Estimates, from a fitted model

For each compound: ML-estimated mean atomic volume [Å³]; ML-estimated thermal conductivity k [W/(m K)]; ML-estimated formation enthalpy [eV/atom]
SrNbPt: 23.1 15 -0.52
HReSe4: 22.4 2.3 -0.21
AsNaO4Sr: 14.13 2.5 -2.40
NdCsTa2O7: 15.26 1.3 -3.18
Na8Sb21As19Pb4S68: 24.3 0.64 -0.38
Sm3Bi5O12 (I-43m): 16.44 1.5 -2.21
Lu(TeO3)F: 14.95 1.7 -2.65
Rb2AgBr3: 35.0 0.53 -1.53